Properties predicted by machine learning for real and hypothetical materials (not calculations):

We ran ML-DFT (r2SCAN) on Ca4Sb12Pd5Pt15 in P3 and found that its estimated bandgap is 0.0 eV.
When Li4SnIrO6 in C2 is calculated with ML-DFT (r2SCAN), the conduction-band effective mass is 8 m0.
When Ca2Ni4Pa3Sb in P-4m2 is calculated with ML-DFT (r2SCAN), the bulk modulus B0 is 88 GPa.
When CuZn(110) bonded to MgF2(101) (rutile structure) is calculated with ML-r2SCAN+rVV10 (remark: this method failed a lab check), the work of separation is 0.4 J/m².
We ran ML-r2SCAN+rVV10 with HSE06 band edges on the Ir_As defect in Mg2Ge2AsP3 in C2 (remark: further charges may be stable) and found that its acceptor ionization energy (0/-) is 1.1 eV.
We ran ML-DFT (r2SCAN) on CuBe2FeS4 in I-42m (remark: without LO-TO splitting) and found that its highest phonon wavenumber at q = 0 (without LO–TO splitting) is 526 cm^-1.
We ran ML-DFT (LDA) on Ti5Au2C3 in R-3m and found that its enthalpy of formation is -0.8 eV/atom.
When Pb4H6TlO5 in Pmn21 is calculated with ML-r2SCAN+rVV10 (remark: without LO-TO splitting), the highest phonon wavenumber at q = 0 (without LO–TO splitting) is 3517 cm^-1.
We ran ML-r2SCAN+rVV10 on Sr2AgP in R-3m and found that its shear modulus is 17 GPa.
When Cmc21 Ge2ON2(100) on Pnnm InS(101) is calculated with ML-r2SCAN+rVV10 (remark: this method failed a lab check), the work of separation is 1.9 J/m².
When GdFeO3 (gadolinium orthoferrite) in Pnma is calculated with ML-r2SCAN+U and HSE06, the ε(0) is 25.
When the a-ZrO2–crystalline HfWC2 interface is calculated with ML-DFT (r2SCAN) (remark: a learned potential made the glass; this method failed a lab check), the effective work function is 3.9 eV.